* TiS₂/BiOCl monolayer contact: ML-r²SCAN+rVV10 with HSE06 band edges (remark: this method failed a lab check) electron barrier height 1.3 eV
* monolayer Bi2Te3 on CoSi2(111): ML-r²SCAN+rVV10 with HSE06 band edges (remark: this method failed a lab check) electron barrier height -0.6 eV
* monolayer MoSSe (S side down) on NiTe2: ML-r²SCAN+rVV10 with HSE06 band edges (remark: this method failed a lab check) electron barrier height 0.4 eV
* RuAl (110)/InSe monolayer contact: ML-r²SCAN+rVV10 with HSE06 band edges (remark: this method failed a lab check) electron barrier height 0.8 eV
* monolayer α-In2Se3 (tetrahedral In down) on Cu(110): ML-r²SCAN+rVV10 with HSE06 band edges (remark: this method failed a lab check) electron barrier height 0.2 eV
* NbS₂/WSe₂ monolayer contact: ML-r²SCAN+rVV10 with HSE06 band edges (remark: this method failed a lab check) electron barrier height 1.9 eV
* VTe₂/HfSe₂ monolayer contact: ML-r²SCAN+rVV10 with HSE06 band edges (remark: this method failed a lab check) electron barrier height 0.3 eV
* IrO₂ (110)/WSe₂ monolayer contact: ML-r²SCAN+rVV10 with HSE06 band edges (remark: this method failed a lab check) electron barrier height 1.7 eV
* Sn (101)/WSSe monolayer (Se side down) contact: ML-r²SCAN+rVV10 with HSE06 band edges (remark: this method failed a lab check) electron barrier height 1.1 eV
* CuZn (110)/HfS₂ monolayer contact: ML-r²SCAN+rVV10 with HSE06 band edges (remark: this method failed a lab check) electron barrier height 0.3 eV
* ZrTe₂/ZrSe₃ monolayer contact: ML-r²SCAN+rVV10 with HSE06 band edges (remark: this method failed a lab check) electron barrier height 0.5 eV
* RhTe₂/GaS monolayer contact: ML-r²SCAN+rVV10 with HSE06 band edges (remark: this method failed a lab check) electron barrier height 1.3 eV
* ZrN (100)/h-BN monolayer contact: ML-r²SCAN+rVV10 with HSE06 band edges (remark: this method failed a lab check) electron barrier height 0.7 eV
* monolayer PdS2 on Ir(100): ML-r²SCAN+rVV10 with HSE06 band edges (remark: this method failed a lab check) electron barrier height 0.7 eV
* monolayer GaS on NbC(100): ML-r²SCAN+rVV10 with HSE06 band edges (remark: this method failed a lab check) electron barrier height 0.3 eV
* Pd (100)/SnS monolayer contact: ML-r²SCAN+rVV10 with HSE06 band edges (remark: this method failed a lab check) electron barrier height 0.8 eV
* monolayer h-BN on TiSe2: ML-r²SCAN+rVV10 with HSE06 band edges (remark: this method failed a lab check) electron barrier height 4.0 eV
* Y (0001)/MoSe₂ monolayer contact: ML-r²SCAN+rVV10 with HSE06 band edges (remark: this method failed a lab check) electron barrier height 0.7 eV
* ZrTe₂/ZrSe₂ monolayer contact: ML-r²SCAN+rVV10 with HSE06 band edges (remark: this method failed a lab check) electron barrier height 0.3 eV
* Rh (100)/WSSe monolayer (Se side down) contact: ML-r²SCAN+rVV10 with HSE06 band edges (remark: this method failed a lab check) electron barrier height 1.1 eV
* Tl (101̄0)/antimonene monolayer contact: ML-r²SCAN+rVV10 with HSE06 band edges (remark: this method failed a lab check) electron barrier height 0.6 eV
* TaN (100)/GaS monolayer contact: ML-r²SCAN+rVV10 with HSE06 band edges (remark: this method failed a lab check) electron barrier height 0.7 eV
* ZrSiSe/SnO monolayer contact: ML-r²SCAN+rVV10 with HSE06 band edges (remark: this method failed a lab check) electron barrier height 2.3 eV
* monolayer MoSe2 on RuO2(110): ML-r²SCAN+rVV10 with HSE06 band edges (remark: this method failed a lab check) electron barrier height 1.4 eV
* Mo (110)/arsenene monolayer contact: ML-r²SCAN+rVV10 with HSE06 band edges (remark: this method failed a lab check) electron barrier height 0.8 eV
* Td-WTe₂/MoS₂ monolayer contact: ML-r²SCAN+rVV10 with HSE06 band edges (remark: this method failed a lab check) electron barrier height 0.5 eV
* Sn (101)/WSi₂N₄ monolayer contact: ML-r²SCAN+rVV10 with HSE06 band edges (remark: this method failed a lab check) electron barrier height 1.1 eV
* monolayer SnO on Co(10-10): ML-r²SCAN+rVV10 with HSE06 band edges (remark: this method failed a lab check) electron barrier height 1.8 eV
* PdBi₂/MoSSe monolayer (S side down) contact: ML-r²SCAN+rVV10 with HSE06 band edges (remark: this method failed a lab check) electron barrier height 0.2 eV
* Cu₃Au (111)/MoS₂ monolayer contact: ML-r²SCAN+rVV10 with HSE06 band edges (remark: this method failed a lab check) electron barrier height 0.5 eV
* Pt₃Sn (111)/SnS monolayer contact: ML-r²SCAN+rVV10 with HSE06 band edges (remark: this method failed a lab check) electron barrier height 1.1 eV